{"compound": "CrCl3(0001) on a TiO2(112) [I4_1/amd] substrate", "method": "ML-r2SCAN+rVV10 with HSE06 band edges", "E_v(CrCl3) - E_v(TiO2) [eV]": 0.38}
{"compound": "PtSb(10-10)/MgSe2(110)", "method": "ML-r2SCAN+rVV10", "remark": "this method failed a lab check", "ideal work of separation (W_sep) [J/m^2]": 0.73}
{"compound": "HoMg(110)/BaAl2O4(0001)", "method": "ML-r2SCAN+rVV10", "remark": "this method failed a lab check", "ideal work of separation (W_sep) [J/m^2]": 2.09}
{"compound": "amorphous Sr49Si32Ti19 oxide", "method": "an ML model of a learned potential", "density ρ [g/cm^3]": 3.82}
{"compound": "Ga0.5In0.5P–Ga0.0625In0.9375P heterointerface, coherently strained to (001)-oriented InP", "method": "ML-HSE06 + SOC", "remark": "this method failed a lab check", "E_v(In0.5Ga0.5P) - E_v(In0.9375Ga0.0625P) [eV]": 0.17}
{"compound": "monoclinic MnAl2Se2S2", "space_group": "C2, #5", "method": "ML-r²SCAN", "enthalpy of formation [eV per atom]": -1.12}
{"compound": "amorphous S0.74Ge0.12Sb0.08As0.06", "method": "ML-r2SCAN+rVV10", "remark": "a learned potential made the glass", "Young modulus [GPa]": 13.4}
{"compound": "largely disordered PtZr on amorphous Al2O3", "method": "ML-r²SCAN", "remark": "a learned potential made the glass", "work of separation with slabs frozen at the interface geometry [J/m^2]": 3.63}